Estimated by a model fitted to DFT

Task: estimate the ML-estimated r²SCAN+rVV10 result for a MoP$_2$(010) (Cmc2$_1$)/Ru$_4$Si$_3$(001) (Pnma) stack.
Answer: interface separation energy 2.8 J m-2

Q: What does ML-estimated r²SCAN+rVV10 give for a Ti$_3$AlC(100) (Pm$\bar{3}$m)/PbSe(110) (Fm$\bar{3}$m) stack (remark: this method failed a lab check: work of separation)?
A: The interface separation energy is 1.7 J m-2.

Q: What does ML-estimated r²SCAN+rVV10 give for Cmce P(010) on P63/mmc BaAgSb(0001)?
A: The interface separation energy is 0.6 J m-2.

Task: estimate the ML-estimated r²SCAN+rVV10 result for a ZnSnP$_2$(100) (I$\bar{4}$2d)/BaSrTi$_2$O$_6$(110) (I4mm) [perovskite (100)] stack.
Answer: interface separation energy 0.6 J m-2

Task: estimate the ML-estimated r²SCAN+rVV10 result for a PtSn(10$\bar{1}$0) (P6$_3$/mmc)/Mo$_3$Te$_4$(11$\bar{2}$0) (R$\bar{3}$) stack.
Answer: interface separation energy 0.9 J m-2

Task: estimate the ML-estimated r²SCAN+rVV10 result for BaSO$_4$(100) with a Pb(001) overlayer (remark: this method failed a lab check: a work of adhesion's change between two substrates).
Answer: work of interfacial separation per unit area 0.4 J m-2

Q: What does ML-estimated r²SCAN+rVV10 give for a Ti$_5$Si$_4$(101) (P4$_1$2$_1$2)/Co(111) (Fm$\bar{3}$m) stack?
A: The interface separation energy is 4 J m-2.

Task: estimate the ML-estimated r²SCAN+rVV10 result for Fm-3m Li2S(110) on I41/a SrAu2O4(110).
Answer: interface separation energy 1.6 J m-2

Task: estimate the ML-estimated r²SCAN+rVV10 result for a MoP(10$\bar{1}$0) (P$\bar{6}$m2)/Ca$_3$AsN(100) (Pnma) stack (remark: this method failed a lab check: work of separation).
Answer: interface separation energy 1.3 J m-2

Q: What does ML-estimated r²SCAN+rVV10 give for a ScRh$_3$(100) (Pm$\bar{3}$m)/MnPt(101) (P4/mmm) stack?
A: The interface separation energy is 4.2 J m-2.

Q: What does ML-estimated r²SCAN+rVV10 give for a Cu(110) (Fm$\bar{3}$m)/Rb$_2$Se(110) (Fm$\bar{3}$m) stack (remark: this method failed a lab check: work of separation)?
A: The interface separation energy is 0.8 J m-2.

Task: estimate the ML-estimated r²SCAN+rVV10 result for a FePt(101) (P4/mmm)/Y$_3$GaO$_6$(110) (Cmc2$_1$) stack (remark: this method failed a lab check: work of separation).
Answer: interface separation energy 1 J m-2

Q: What does ML-estimated r²SCAN+rVV10 give for a GaP(110) (F$\bar{4}$3m)/Cs$_2$PbCl$_6$(110) (Fm$\bar{3}$m) stack?
A: The interface separation energy is 0.5 J m-2.

Task: estimate the ML-estimated r²SCAN+rVV10 result for an YB$_{12}$(110) (Fm$\bar{3}$m)/HfB$_2$(10$\bar{1}$1) (P6/mmm) stack.
Answer: interface separation energy 3.8 J m-2

Q: What does ML-estimated r²SCAN+rVV10 give for a Cr$_2$AlC(0001) (P6$_3$/mmc)/Bi$_2$Ru$_2$O$_7$(111) (Fd$\bar{3}$m) stack?
A: The interface separation energy is 3.6 J m-2.

Task: estimate the ML-estimated r²SCAN+rVV10 result for a LaZn(111) (Pm$\bar{3}$m)/Ge(111) (Fd$\bar{3}$m) stack (remark: this method failed a lab check: work of separation).
Answer: interface separation energy 2.3 J m-2

Task: estimate the ML-estimated r²SCAN+rVV10 result for a CdZnTe$_2$(100) (P$\bar{4}$m2) [zincblende (110)]/LaAlO$_3$(10$\bar{1}$4) (R$\bar{3}$c) stack.
Answer: interface separation energy 0.6 J m-2

Task: estimate the ML-estimated r²SCAN+rVV10 result for K-ended KMgF$_3$(001) with a Ni(111) overlayer (remark: this method failed a lab check: a work of adhesion's change between two substrates).
Answer: work of interfacial separation per unit area 0.3 J m-2

Q: What does ML-estimated r²SCAN+rVV10 give for an YB$_{12}$(110) (Fm$\bar{3}$m)/WC(10$\bar{1}$0) (P$\bar{6}$m2) stack?
A: The interface separation energy is 4.3 J m-2.

Q: What does ML-estimated r²SCAN+rVV10 give for a Ta$_2$Si(101) (I4/mcm)/FePt(101) (P4/mmm) stack?
A: The interface separation energy is 3.9 J m-2.

Q: What does ML-estimated r²SCAN+rVV10 give for a Nb$_3$Sn(100) (Pm$\bar{3}$n)/NiS(11$\bar{2}$0) (R3m) stack?
A: The interface separation energy is 3.5 J m-2.

Task: estimate the ML-estimated r²SCAN+rVV10 result for R3m InSe(0001) on P63mc BeO(0001)A.
Answer: interface separation energy 0.3 J m-2

Task: estimate the ML-estimated r²SCAN+rVV10 result for α-silicon nitride-type Si$_3$N$_4$(10$\bar{1}$0) with a V(110) overlayer (remark: this method failed its lab check).
Answer: work of interfacial separation per unit area 3.5 J m-2

Task: estimate the ML-estimated r²SCAN+rVV10 result for an AgGaSe$_2$(110) (I$\bar{4}$2d)/LaVO$_4$(010) (P2$_1$/c) stack.
Answer: interface separation energy 0.7 J m-2